Formula	Symmetry	Case	Functional	Remark	Result
ThMo2S8	P-3m1	(0001) surface	ML-r²SCAN	-	ionization potential 6.63 eV
Sc2MgPt4Al	P4/mmm	-	ML-r²SCAN	without LO-TO splitting	top zone-centre optical mode 306 1/cm
Co3 Pd1 Pt12	No. 123	-	ML-r²SCAN	-	Drude plasma frequency 5.42 eV
a-GeSbTeSe (atomic ratio Ge:Sb:Te:Se = 29:21:36:14)	-	-	ML-r²SCAN+rVV10	a learned potential made the glass	ρ 5.52 g/cc